formula	symmetry	method	estimated min. direct gap (incl. SOC) [eV]
K2RbTlTe3	C2/m	ML-r2SCAN+rVV10	1.06
V2ZnSi2SnO11	C2, monoclinic	ML-hybrid DFT (HSE06)	3.02
AcYTeO6	P312, trigonal	ML-DFT (r2SCAN)	3.72
TlCrZrCl6	P-31c	ML-hybrid DFT (HSE06)	2.58
K2SrI4	Cmmm, orthorhombic	ML-hybrid DFT (HSE06)	4.64
Ca2Zr3O8	Amm2	ML-hybrid DFT (HSE06)	5.14
sodium tetrachloropalladate (Na2PdCl4)	I4/mmm, tetragonal	ML-hybrid DFT (HSE06)	2.94
CaCdF4	Cmc21	ML-DFT (r2SCAN)	5.05
C8H12Br2S5ORe	P-1, triclinic	ML-r2SCAN+rVV10	1.77
NaNb2Ga5O13	P212121, orthorhombic	ML-hybrid DFT (HSE06)	4.91
Sn4SO3	Pm	ML-r2SCAN+rVV10	1.47
Cu2MoO4F2	Pbcn, orthorhombic	ML-DFT (r2SCAN)	1.49
Rb3AgTh2S6	C2/m, monoclinic	ML-r2SCAN+rVV10	2.59
Cs2Pb2S3	C2/m, monoclinic	ML-hybrid DFT (HSE06)	1.56
Fr2GeSiTe4	I-42m	ML-r2SCAN+rVV10	1.42
Rb2PoCl6	Fm-3m	ML-hybrid DFT (HSE06)	3.27